Machine-learning estimates, not calculations

{"formula": "film of Ba₂TiO₄(101̄) on Bi₂Sn₂O₇(110)", "xc": "surrogate r2SCAN+rVV10", "W_sep [J m-2]": 1}
{"formula": "I-43d Y2C3(110) on Fm-3m Al(100)", "xc": "surrogate r2SCAN+rVV10", "W_sep [J m-2]": 2}
{"formula": "R3c BiAlO3(11-20) on P63mc GaN(10-10)", "xc": "surrogate r2SCAN+rVV10", "W_sep [J m-2]": 2.2}
{"formula": "film of cubic HfO₂(110) on cubic C(110)", "xc": "surrogate r2SCAN+rVV10", "W_sep [J m-2]": 1.6}
{"formula": "P6222 TaGe2(0001) on I4/mcm KInTe2(100)", "xc": "surrogate r2SCAN+rVV10", "remark": "this method failed a lab check: work of separation", "W_sep [J m-2]": 1.1}
{"formula": "film of TaN(101̄1) [P6̄m2] on Pt(110)", "xc": "surrogate r2SCAN+rVV10", "W_sep [J m-2]": 5.5}
{"formula": "Im-3m Ta(110) on Pm-3m K3OI(110)", "xc": "surrogate r2SCAN+rVV10", "remark": "this method failed a lab check: work of separation", "W_sep [J m-2]": 0.3}
{"formula": "P63/mmc WB2(0001) on Fd-3m Ge(111)", "xc": "surrogate r2SCAN+rVV10", "remark": "this method failed a lab check: work of separation", "W_sep [J m-2]": 3.3}
{"formula": "Pm-3n Nb3Sn(111) on Fm-3m ZrO2(111)", "xc": "surrogate r2SCAN+rVV10", "remark": "this method failed a lab check: work of separation", "W_sep [J m-2]": 1.7}
{"formula": "film of TaRu(101) on Pt₂Ge(101̄1)", "xc": "surrogate r2SCAN+rVV10", "W_sep [J m-2]": 4.1}
{"formula": "film of ScB₂(0001) on MgCN₂(011̄2)", "xc": "surrogate r2SCAN+rVV10", "remark": "this method failed a lab check: work of separation", "W_sep [J m-2]": 1.1}
{"formula": "film of LaRh₂(100) on ScB₂(112̄0)", "xc": "surrogate r2SCAN+rVV10", "W_sep [J m-2]": 3.9}
{"formula": "film of BaTe₃(101) on hexagonal Si₃N₄(101̄0)", "xc": "surrogate r2SCAN+rVV10", "W_sep [J m-2]": 1.1}
{"formula": "film of La₂O₂S(0001) on LaNbO₄(221̄)", "xc": "surrogate r2SCAN+rVV10", "W_sep [J m-2]": 1.2}
{"formula": "Ru(0001) on a CaMoO₄(112) (scheelite type) substrate", "xc": "surrogate r2SCAN+rVV10", "remark": "this method failed a lab check: a work of adhesion's change between two substrates", "W_sep [J m-2]": 1}
{"formula": "film of Nb(110) on LaOF(101)", "xc": "surrogate r2SCAN+rVV10", "remark": "this method failed a lab check: work of separation", "W_sep [J m-2]": 1.2}
{"formula": "film of Ni₃Sn₄(201̄) on FeCo(110)", "xc": "surrogate r2SCAN+rVV10", "W_sep [J m-2]": 3.4}
{"formula": "film of Be(0001) on Co₂MnAl(111)", "xc": "surrogate r2SCAN+rVV10", "W_sep [J m-2]": 4.8}
{"formula": "film of hexagonal Co(101̄1) on Ca₂SnO₄(010)", "xc": "surrogate r2SCAN+rVV10", "remark": "this method failed a lab check: work of separation", "W_sep [J m-2]": 2.2}
{"formula": "film of AcH₂(111) on In(101)", "xc": "surrogate r2SCAN+rVV10", "W_sep [J m-2]": 1.2}
{"formula": "film of Pt(111) on PrPt₂(100)", "xc": "surrogate r2SCAN+rVV10", "W_sep [J m-2]": 3.9}
{"formula": "film of PrMg(100) on ScGe₂(010)", "xc": "surrogate r2SCAN+rVV10", "W_sep [J m-2]": 2.8}
{"formula": "F-43m AlAs(111)A on R-3m La2GeI2(0001)", "xc": "surrogate r2SCAN+rVV10", "W_sep [J m-2]": 0.3}
{"formula": "film of BaO(100) on Cu₂ZnSnS₄(001)", "xc": "surrogate r2SCAN+rVV10", "W_sep [J m-2]": 1.2}
{"formula": "film of Ar(111) on RbHoS₂(0001)", "xc": "surrogate r2SCAN+rVV10", "W_sep [J m-2]": 0.1}
{"formula": "film of FeAl₆(100) on Tl(101̄1)", "xc": "surrogate r2SCAN+rVV10", "W_sep [J m-2]": 1.1}
{"formula": "film of LaRhO₃(110) on Mg₂PN₃(100)", "xc": "surrogate r2SCAN+rVV10", "W_sep [J m-2]": 2.2}
{"formula": "Im-3m Ta(100) on P42/mnm MgTa2O6(100)", "xc": "surrogate r2SCAN+rVV10", "remark": "this method failed a lab check: work of separation", "W_sep [J m-2]": 2.1}
{"formula": "film of HfS₃(001) on InPO₄(011)", "xc": "surrogate r2SCAN+rVV10", "W_sep [J m-2]": 0.2}
{"formula": "film of LaCuOSe(101) on Y₆WO₁₂(101̄1)", "xc": "surrogate r2SCAN+rVV10", "W_sep [J m-2]": 1.4}
{"formula": "film of SrHfO₃(010) on orthorhombic perovskite BaTiO₃(100)", "xc": "surrogate r2SCAN+rVV10", "W_sep [J m-2]": 3.1}
{"formula": "film of ZnSiAs₂(110) on ZnSnP₂(110)", "xc": "surrogate r2SCAN+rVV10", "W_sep [J m-2]": 1.9}